Learned estimates of DFT results for known or invented materials (not first-principles results).

We ran ML-r2SCAN+rVV10 on La3P (Pnma) and found that its absorption of a small sphere in water (700 to 1350 nm) is 4.56 μm²/μm³.